Every entry in this file is a machine-learned estimate of what the listed functional would return, not a calculated or measured result. Some random noise has been added.

The ML-estimated HSE06 functional places the defect binding energy (pair and separate parts all uncharged, positive means bound) for a single vanadium atom replacing Ge immediately neighbouring one Be atom in place of a host Ge atom in germanium at about 0.3 eV.
Turning to a complex of one vacancy and four Te on adjoining lattice sites in silicon after capturing the Mn_i defect (remark: all defects neutral), the ML-estimated HSE06 incremental interstitial binding energy amounts to 0.9 eV.
For reference, the ML-estimated HSE06 pairwise binding energy for a complex of N at a site normally held by Ge and an extra Pt atom between lattice sites at nearest-neighbour separation in SiGe, ordered as zinc blende (the real alloy is random) (remark: all defects neutral) is 1.6 eV.
The ML-estimated HSE06 value of the defect-pair binding energy (all species neutral, positive for attraction) for one B atom in an interstitial position paired with one Re atom in place of a host Si atom at nearest-neighbour distance in Si is 3.02 eV.
System: the first-neighbour pair formed by B on the Ge sublattice and Co on the Ge sublattice in germanium; functional: ML-estimated HSE06; complex binding energy (sum of the two neutral formation energies minus that of the neutral pair): 0.3 eV.
The ML-estimated HSE06 result for the incremental binding energy (separate cluster and interstitial minus the combined complex, all neutral) of one Fe atom in an interstitial position added to the P2V complex in Si is 3.6 eV.
Result for the P-on-Ge substitution immediately neighbouring substitutional Na on the Ge site in germanium, ML-estimated HSE06 level, binding energy (energy released when two neutral defects form a neutral pair): 1.83 eV.
Within the ML-estimated HSE06 approximation, the pair dissociation energy (energy needed to split the neutral pair into isolated neutral defects) for a single Ni interstitial immediately neighbouring an extra N atom between lattice sites in germanium takes the value about 1.65 eV.
Checked the ML-estimated HSE06 binding energy (cost of moving the two defects far apart, all species neutral) for the 1NN complex of the Zn_Si substitutional defect with Sn at a site normally held by Si in SiGe, ordered as zinc blende (the real alloy is random) and got 0.0 eV.
This section concerns an interstitial Cr atom paired with substitutional Cd on the Si site at nearest-neighbour distance in silicon, whose pairing energy (isolated neutral defects minus neutral pair, positive if bound) in ML-estimated HSE06 is 2.0 eV.
Next is a single Au interstitial held at a vacancy decorated with two Se on adjacent substitutional sites in Si, where ML-estimated HSE06 puts the trap binding energy (last interstitial only, all species neutral, positive if trapped) at 4.1 eV.
For one Al atom in an interstitial position held at a dopant-vacancy complex of composition B3V in germanium (remark: all defects neutral), the ML-estimated HSE06 interstitial trapping energy is 5.9 eV.
